CuC$_6$O$_4$N$_6$H$_4$ (P$\bar{3}$m1, no. 164) by ML-HSE06 -> optical permittivity ε$_{opt}$ 2.8
TlNa$_7$Ga$_8$O$_{16}$ (C2/m, no. 12) by ML-r2SCAN -> clamped-ion permittivity ε$_∞$ computed with the r2SCAN functional 3.4
Ag2MgCoF6 (P21/c) by ML-HSE06 -> optical permittivity ε$_{opt}$ 2.6
Rb$_7$Pb$_4$O$_{12}$ (P$\bar{1}$, no. 2) by ML-r2SCAN -> optical permittivity ε$_{opt}$ 3.4
Li$_8$IrO$_6$ (R$\bar{3}$, no. 148) by ML-HSE06 -> optical permittivity ε$_{opt}$ 3.7
LiGd(CO$_3$)$_2$ (C2/c, no. 15) by ML-r²SCAN and HSE06 -> optical permittivity ε$_{opt}$ 2.8
Na3Ca3GaP7 (Cc) by ML-HSE06 -> optical permittivity ε$_{opt}$ 7.2
Cs$_2$PbGe (I4$_1$cd, no. 110) by ML-HSE06, on the structure from r²SCAN+rVV10 -> ε$_∞$ (HSE06) 7.9
CuZnSnO4 (Imma) by ML-r2SCAN -> clamped-ion permittivity ε$_∞$ computed with the r2SCAN functional 4.6
C$_{14}$H$_7$NaO$_8$ (P$\bar{1}$, no. 2) by ML-r²SCAN0 -> optical permittivity ε$_{opt}$ 2.8
TaV$_2$O$_6$ (P1, no. 1) by ML-HSE06 -> optical permittivity ε$_{opt}$ 5.1
LaB3O6 (Ia-3) by ML-r2SCAN -> clamped-ion permittivity ε$_∞$ computed with the r2SCAN functional 3.0